Machine-learning estimates, not calculations

[surrogate DFT-HSE06] cubic gallium monoarsenide, complex of an interstitial carbon atom and an interstitial vanadium atom: binding energy (isolated defects minus complex) for neutral pair from neutral constituents = 1.62 eV
[surrogate DFT-HSE06] HfZrO4 (space group Pc), Ta on Hf's site next to Ta on Hf's site, an ordered alloy: binding energy (isolated defects minus complex) for Fermi energy at mid-gap = 0.01 eV
[ML-DFT-HSE06] beta-gallium sesquioxide (space group C2/m), complex of a molybdenum dopant on a gallium site and an oxygen vacancy defect (MoGa–VO): binding energy (isolated defects minus complex) for Mo_Ga (q = 0) + Vac_O (q = 0) → (Mo_Ga–Vac_O) (q = 0) = 0.4 eV
[ML-DFT-HSE06] hexagonal boron nitride, complex of a boron-on-nitrogen antisite and an yttrium dopant on a boron site (BN–YB): binding energy (isolated defects minus complex) for B_N (q = -2) + Y_B (q = 0) → (B_N–Y_B) (q = -2) = 1.01 eV
[estimated DFT-HSE06] cubic BAs (space group F-43m), Nb on B's site next to a vacancy of B: binding energy (isolated defects minus complex) for Fermi energy at the valence band edge = 1.04 eV
[ML-estimated DFT-HSE06] germanium-I, complex of antimony at a substitutional site and an interstitial manganese atom (Sb_Ge–Mn_i): binding energy (isolated defects minus complex) for Sb_Ge (q = +1) + Mn_i (q = 0) → (Sb_Ge–Mn_i) (q = +1) = 0.1 eV
[surrogate DFT-HSE06] 4H-SiC (space group P63mc), Si on C's site next to a vacancy of C: binding energy (isolated defects minus complex) for neutral pair from neutral constituents = 1.21 eV
[surrogate DFT-HSE06] CuAu-type In0.5Ga0.5As, complex of a strontium dopant on a gallium site and an interstitial copper atom (Sr_Ga–Cu_i), alloy in an ordered configuration: binding energy (isolated defects minus complex) for neutral pair from neutral constituents = 1.09 eV
[ML-estimated DFT-HSE06] elemental silicon-I, complex of an interstitial carbon atom and an interstitial copper atom (C_i–Cu_i): binding energy (isolated defects minus complex) for C_i (q = -1) + Cu_i (q = 0) → (C_i–Cu_i) (q = -1) = 1.61 eV
[estimated DFT-HSE06] 2H-moly disulfide, complex of an indium dopant on a molybdenum site and a sulfur vacancy defect (InMo–VS): binding energy (isolated defects minus complex) for In_Mo (q = -1) + Vac_S (q = 0) → (In_Mo–Vac_S) (q = -1) = 0.57 eV
[estimated DFT-HSE06] baddeleyite (zirconium(IV) oxide), complex of a scandium dopant on a zirconium site and a tin dopant on a zirconium site (ScZr–SnZr): binding energy (isolated defects minus complex) for Sc_Zr (q = +1) + Sn_Zr (q = 0) → (Sc_Zr–Sn_Zr) (q = +1) = 0.18 eV
[ML-predicted DFT-HSE06] monoclinic HfO2 (space group P21/c), B on Hf's site next to a vacancy of Hf: binding energy (isolated defects minus complex) for Fermi energy at mid-gap = 0.41 eV